Surrogate-model predictions

hexagonal SrAg₅(0001)/tetragonal BaTiO₃(100) by estimated r2SCAN+rVV10 (remark: this method failed a lab check: work of separation) → ideal work of separation 1.2 J/m^2
Pu2C3-type Y₂C₃(100)/monoclinic ZrTe₃(001) by estimated r2SCAN+rVV10 → ideal work of separation 1.43 J/m^2
rosiaite-type PbSb₂O₆(101̄1)/tetragonal CuGaTe₂(110) by estimated r2SCAN+rVV10 → ideal work of separation 0.42 J/m^2
I4/mmm Gd2BiO2(001) on R-3m Ti5Al2C3(0001) by estimated r2SCAN+rVV10 → ideal work of separation 3.42 J/m^2
tetragonal Ti₂N(110)/cubic NiAl(110) by estimated r2SCAN+rVV10 → ideal work of separation 3.39 J/m^2
orthorhombic Sr₂Nb₂O₇(010)/cubic VFeSb(110) by estimated r2SCAN+rVV10 → ideal work of separation 1.22 J/m^2
P42/mnm MoO2(100) on P63/mmc Er(0001) by estimated r2SCAN+rVV10 → ideal work of separation 4.44 J/m^2
face-centered cubic Al(111)/cubic ZrIr₃(100) by estimated r2SCAN+rVV10 → ideal work of separation 6 J/m^2
Pm-3m PdCu3(110) on P63mc CdSe(11-20) by estimated r2SCAN+rVV10 (remark: this method failed a lab check: work of separation) → ideal work of separation 1.58 J/m^2
RuAl(110) on top of TaN-ended ε-TaN-type TaN(112̄1) by estimated r2SCAN+rVV10 (remark: this method has passed no lab check, and failed one on pairs that react) → ideal work of separation 3.38 J/m^2
orthorhombic BaZnF₄(010)/orthorhombic SrH₂(001) by estimated r2SCAN+rVV10 → ideal work of separation 0.56 J/m^2
MAX-phase V₂GaC(101̄0)/orthorhombic FeAl₆(100) by estimated r2SCAN+rVV10 → ideal work of separation 1.92 J/m^2
tetragonal Y₂Ge₂O₇(100)/cubic spinel ZnAl₂S₄(111) by estimated r2SCAN+rVV10 → ideal work of separation 1.52 J/m^2
rhombohedral PdCoO₂(0001)/cubic SrCl₂(110) by estimated r2SCAN+rVV10 (remark: this method failed a lab check: work of separation) → ideal work of separation 1.22 J/m^2
cubic MgPd(100)/orthorhombic TiGe₂(111) by estimated r2SCAN+rVV10 → ideal work of separation 2.81 J/m^2
B2 ThTe(110)/hexagonal WN(101̄2) by estimated r2SCAN+rVV10 → ideal work of separation 2.9 J/m^2
cubic MgAu(110)/orthorhombic LaGaO₃(001) by estimated r2SCAN+rVV10 (remark: this method failed a lab check: work of separation) → ideal work of separation 1.49 J/m^2
cubic SrTl(110)/tetragonal NbAs(103) by estimated r2SCAN+rVV10 → ideal work of separation 1.5 J/m^2
Fm-3m Ag(110) on Immm V3B4(112) by estimated r2SCAN+rVV10 → ideal work of separation 2.29 J/m^2
hexagonal Na₃As(0001)/palmierite-type Ba₃V₂O₈(0001) by estimated r2SCAN+rVV10 → ideal work of separation 0.83 J/m^2
orthorhombic HfTe₅(010)/cubic Co₂MnSi(111) by estimated r2SCAN+rVV10 → ideal work of separation 1.9 J/m^2
Pm-3m YbPd(111) on P4/mmm TiAl(110) by estimated r2SCAN+rVV10 → ideal work of separation 3.09 J/m^2
CsCl-type YAg(100)/rutile-type IrO₂(101) by estimated r2SCAN+rVV10 → ideal work of separation 6.21 J/m^2
Pnma LaFeO3(100) on F-43m ZnS(100) by estimated r2SCAN+rVV10 → ideal work of separation 0.97 J/m^2